Calculated results with some random noise added

Formula  Symmetry  System  Functional  Remark  Result
4H-SiC  -  extra F atom between lattice sites as a nearest neighbour of one C atom in place of a host Si atom  approximate HSE06  the host may rearrange around C_Si–F_i(+1); C_Si–F_i can rearrange into a lower defect  binding energy evaluated at the valence band's top 0.89 eV
InGaAs2  P-4m2  Cl migration by the interstitial mechanism, ordered zinc-blende, charge -1  approximate r2SCAN  The lowest form's or the saddle's largest moves, in the smaller cell and then in HSE06, add up to over 0.8 Å, so HSE06's value is less sure  migration energy (within the (0 0 1) plane) 0.67 eV
monoclinic HfO2  -  substitutional Ti on the Hf site with the Li_i defect as its nearest neighbour  approximate HSE06  -  complex binding energy, Ti_Hf(+1) + Li_i(+1) → Ti_Hf–Li_i(+2) 0.63 eV
bulk hexagonal BN  -  extra H atom between lattice sites next to the V_B defect  approximate HSE06  v_B can rearrange into a lower defect  binding energy (positive if they attract) (Fermi level at mid-gap) 4.45 eV
wurtzite GaN  P63mc  nearest-neighbour configuration of a single As atom replacing N and the Fe_Ga substitutional defect  approximate HSE06  -  binding energy (positive if they attract) (As_N(+1) + Fe_Ga(0) → As_N–Fe_Ga(+1)) 0.93 eV
diamond cubic Si  Fd-3m  complex of Ga on the Si site and a Na_i interstitial  approximate HSE06  -  binding energy (attraction positive) for Ga_Si(-1) + Na_i(+1) → Ga_Si–Na_i(0) 0.78 eV
monoclinic ZrO2  -  vacancy left by a missing Zr atom immediately neighbouring the F-on-O substitution  approximate HSE06  the host may rearrange around F_O–v_Zr(+1); F_O–v_Zr can rearrange into a lower defect; the host may rearrange around v_Zr(0); v_Zr can rearrange into a lower defect  Fermi-level-dependent binding energy at the host's own trapped hole's level 0.27 eV
hafnon, HfSiO4  -  Ti substituting for Hf paired with the Si vacancy  approximate HSE06  Ti_Hf–v_Si(-4) may not be converged; Ti_Hf–v_Si can rearrange into a lower defect  position of the -3/-4 level above the VBM 3.31 eV
β-Si3N4  -  Hf at a Si site next to Mg in place of one Si atom  approximate HSE06  -  location of ε(0/-1) above the valence band edge 1.29 eV
molybdenite (MoS2)  P63/mmc  Cl occupying one S site and Ti at a site normally held by Mo side by side  approximate HSE06  -  Fermi-level-dependent binding energy at mid-gap 1.34 eV
HfZrO4  Pc  Si on Hf's site next to interstitial O, an ordered alloy  approximate HSE06  -  binding energy of the 0 complex 1.08 eV
alpha-Al2O3  -  hafnium replacing an aluminum atom paired with lanthanum replacing an aluminum atom  approximate HSE06  Hf_Al–La_Al(+3) may not be converged  transition level above valence band (+3/+2) -0.13 eV